ML-r2SCAN+rVV10 with HSE06 band edges predicts that Fm-3m LiI(100)/Pbcn MgTe2O5(010) has a hole barrier from LiI into MgTe2O5 of 0.48 eV.
ML-HSE predicts that monoclinic K3Ba2AmO6 (space group C2/m) has a predicted VBM–CBM gap of 2.75 eV.